YKCs2H6 in P21, at 300 kelvin; ML-DFT-r2SCAN; lattice thermal conductivity κ_pure of isotopically pure material 1.30 W m-1 K-1
W(110)/KCl(001) (rock salt type) stack; ML-r²SCAN+rVV10 with HSE06 band edges; electron Schottky barrier 2.47 eV
junction between KTa0.5Nb0.5O3 and KTa0.25Nb0.75O3, coherently strained to (001)-oriented NdGaO3; an ML model of a dielectric-dependent hybrid with spin–orbit coupling (remark: this method failed a lab check); CBM of KTa0.25Nb0.75O3 relative to KTa0.5Nb0.5O3 -0.23 eV
BiOI in bilayer form; ML-r²SCAN+rVV10 (remark: this method failed a lab check); work of separation W_sep 0.270 J/m²